ML estimates:

## single-layer PtSe2/Pd(111) interface
ML-r²SCAN+rVV10 with HSE06 band edges results
remark: this method failed a lab check
n-type barrier height: 1.15 eV

## monolayer WSi2N4 on RuO2(110)
ML-r²SCAN+rVV10 with HSE06 band edges results
remark: this method failed a lab check
n-type barrier height: 2.06 eV

## single-layer HfS2/TiSe2 interface
ML-r²SCAN+rVV10 with HSE06 band edges results
remark: this method failed a lab check
n-type barrier height: 0.58 eV

## monolayer Bi2Se3 on ZrC(100)
ML-r²SCAN+rVV10 with HSE06 band edges results
remark: this method failed a lab check
n-type barrier height: -0.85 eV